Estimates for ideal, clean interfaces

Al$_{4}$C$_{3}$(0001) with a Hf$_{3}$AlN(010) overlayer by ML-predicted r2SCAN+rVV10 (remark: this method failed a lab check: work of separation) => work of separation 2.51 J/m²